Neither calculated nor measured, every value below is a machine-learned model's estimate of what the named method would find. Some random noise has been added.

For the complex binding energy (energy released on pairing) for neutral pair from neutral constituents of the Vac_Al–Sr_Al pair in θ-aluminum(III) oxide (C2/m, monoclinic), ML-predicted HSE06 yields about 1.96 eV.
Going by ML-predicted r²SCAN, the dopant segregation energy (best interface site relative to the semiconductor interior, negative if the interface is preferred) for a single Au interstitial at the buried interface of Mn₅Ge₃-covered SiGe(110) (remark: an idealized interface) should be -2.95 eV.
In the case of Ni₂Si(210) coated with Ag(111), with 5.6e14 N atoms per square centimetre at the boundary (remark: not checked against measurements), the relaxed film-substrate work of separation from ML-predicted r²SCAN is about 1.0 J m-2.
In the case of Zn on Cd's site next to interstitial H in zinc-blende CdTe (F-43m), the binding energy (positive if they attract) (between neutral defects) from ML-predicted HSE06 is about 0.4 eV.
The value we adopt for the ML-predicted r²SCAN interfacial segregation energy (energy at the preferred interface site, taking the semiconductor interior as zero) of the H interstitial at the junction of AuGa and SiGe(110) (remark: an idealized interface) is -1.6 eV.
For the segregation energy of the HfNi₂Si₂ (relaxed from COD 1539240)/Si(111) heterointerface hosting the Zn_i defect (remark: an idealized interface), ML-predicted r²SCAN yields -1.94 eV.
For the relaxed work of separation (cost per unit area of detaching the film, with the impurity on the more favourable face) for Al(111)/Hf-terminated HfB₂(0001) with Cl at an areal density of 10.1 nm^-2 between film and substrate (remark: not checked against measurements), the ML-predicted r²SCAN value is 0.0 J m-2.
With the ML-predicted HSE06 functional, the pairing energy (energy released on pairing) for neutral defects for Sn on Si's site next to interstitial Ti in Si2N2O (Cmc21) works out to 1.33 eV.
For the binding energy (positive if they attract) (between neutral defects) of a defect pair of substitutional yttrium on the germanium site and substitutional carbon on the oxygen site in tetragonal germanium oxide, ML-predicted HSE06 yields 0.8 eV.
